## Nb(110) on ZnAl2O4(001) (spinel structure)
ML-r2SCAN+rVV10 with HSE06 band edges results
electron barrier: 1.87 eV

## Ca0.5Pb0.5SnO3/K0.5Ag0.5NbO3 on SrTiO3(001)
an ML model of a dielectric-dependent hybrid + SOC results
remark: this method failed a lab check
electron barrier from the first layer into the second: -1.35 eV

## MnP-type PtSi(011) covered by Ca(001)
ML-r2SCAN+rVV10 results
remark: this method failed a lab check
work of separation: 2.45 J/m²

## K₄WO₅ in I4, (130) facet
ML-DFT (r2SCAN) results
ionization potential: 3.18 eV

## Ba₅Si₅Sb in P6̄m2
ML-DFT (r2SCAN) results
shear modulus: 23.7 GPa

## SiF₄ (silicon(IV) fluoride) in I4/mmm
ML-DFT (r2SCAN) results
mean electron mass: 0.68 electron masses

## Nb₇Be₁₆N₁₅ in C2/m
ML-hybrid DFT (HSE06) results
estimated band gap: 0.19 eV

## Tl₃Cu₅Mg₃F₂₄ in Cm
ML-r2SCAN+U results
shear modulus: 30.9 GPa

## Cs₄TiO₄ (cesium orthotitanate) in I4̄
ML-hybrid DFT (HSE06) results
estimated band gap: 4.34 eV

## amorphous Si92Sr8 oxide
ML-r2SCAN with HSE06's shift results
remark: a learned potential made the glass; this method failed a lab check
estimated Tauc gap: 7.12 eV

## a-SiO₂/(La,Nb)O_x/a-HfO₂ (La:Nb = 75:25 in the interlayer)
ML-DFT (r2SCAN) results
remark: a learned potential made the glass; this method failed a lab check; the HfO2 is largely crystalline
threshold shift: -0.504 V

## Cs₂Na₂ZrIn₄SiP₈ in P2/c
ML-DFT-PBEsol results
shear modulus: 18.7 GPa

## In0.625Ga0.375As/AlAs on GaAs(001)
ML-HSE06 + SOC results
remark: this method failed a lab check
hole barrier from the first layer into the second: 0.79 eV

## amorphous Co68P19Al13
ML-DFT (r2SCAN) results
remark: a learned potential made the glass; the modulus is about 15% above a fully relaxed glass's
Young's modulus: 168 GPa

## non-crystalline GeTeS (atomic ratio Ge:Te:S = 27:66:7)
ML-r2SCAN+rVV10 results
remark: a learned potential made the glass
density: 5.20 g/cm³

## RhGa₄In in I4/mcm
ML-r2SCAN, quasi-harmonic to first order results
mean linear thermal expansion at 300 K by r2SCAN: 17.0 10⁻⁶/K